A fitted model's guesses

| Compound | Space group | Method | Result |
|---|---|---|---|
| Ti1 Zn3 | Pm-3m | ML-r2SCAN | mean imaginary part of the interband dielectric function from 800 to 2500 nm 33.0 |
| Nd2 Ni2 Si1 | Immm | ML-r2SCAN | reflectivity for light of wavelength 633 nm 55.9 % |